Machine-learning estimates for known or invented materials:

| formula | symmetry | functional | ρ × λ (worst axis) [×10⁻¹⁶ Ω m²] |
|---|---|---|---|
| Ho8SiBi5 | I-4 | ML-r2SCAN+rVV10 | 54 |
| La-Zn-Al compound La3Zn4Al4 | Immm | ML-r2SCAN | 30.6 |